Er₂CCl₂ (P3̄m1) | ML-r2SCAN+rVV10 | mh* (ab plane) 1.26 m_0
alpha-gallium fluoride | ML-r²SCAN | mh* (ab plane) 7.2 m_0
Rb₃Na₃CaBr₈ (R3̄m) | ML-r2SCAN+rVV10 | mh* (ab plane) 3.5 m_0
hafnium molybdate (HfMo₂O₈) (P3̄m1) | ML-r2SCAN+rVV10 | mh* (ab plane) 4.4 m_0
Be₂P₂Te₆ (R3̄) | ML-r2SCAN+rVV10 | mh* (ab plane) 0.44 m_0
InSnZnCl6 (R-3) | ML-r2SCAN+U+rVV10 | mh* (ab plane) 2.43 m_0
RbLaZn2Cl8 (R-3) | ML-r2SCAN+rVV10 | mh* (ab plane) 6.4 m_0
germanium diarsenide (GeAs₂) (P4̄2₁m) | ML-r2SCAN+rVV10 | mh* (ab plane) 0.56 m_0
HoHCl2 (P63/mmc) | ML-r2SCAN+rVV10 | mh* (ab plane) 2.00 m_0
Si₂NbO₆ (P3̄1m) | ML-r2SCAN+U | mh* (ab plane) 4.2 m_0
CuSbF₄ (I4₁md) | ML-r²SCAN | mh* (ab plane) 9.1 m_0
ordered Li₂Te₀.₈S₀.₂ (R3̄m) | ML-r²SCAN | mh* (ab plane) 0.63 m_0
Fr2RbMg2CdCl9 (P-3m1) | ML-r2SCAN+rVV10 | mh* (ab plane) 2.56 m_0
KCs2ScCl6 (R-3) | ML-r2SCAN+rVV10 | mh* (ab plane) 6.3 m_0
Cs2RbW3F12 (R-3m) | ML-r2SCAN+U | mh* (ab plane) 3.5 m_0
Y₃SBr₇ (P3m1) | ML-r2SCAN+rVV10 | mh* (ab plane) 5.4 m_0
Fr3Zn2Br7 (I4/mmm) | ML-r2SCAN+U+rVV10 | mh* (ab plane) 1.17 m_0
RbSn₂Ga₂F₁₁ (I4/mmm) | ML-r2SCAN+U | mh* (ab plane) 2.17 m_0
Tl₃FeHg₈Cl₂₂ (I4₁/a) | ML-r2SCAN+U+rVV10 | mh* (ab plane) 5.4 m_0
ZnMnCaF₆ (P3̄1c) | ML-r2SCAN+U | mh* (ab plane) 15.9 m_0
NaYTeSe (R3m) | ML-r2SCAN+rVV10 | mh* (ab plane) 0.45 m_0
BaVSe₂O₈ (P3̄m1) | ML-r2SCAN+U | mh* (ab plane) 7.1 m_0
Rb2TaSeBr5 (I4mm) | ML-r2SCAN+rVV10 | mh* (ab plane) 1.64 m_0
FeSnH₄O₄ (P3̄m1) | ML-r2SCAN+U+rVV10 | mh* (ab plane) 12.4 m_0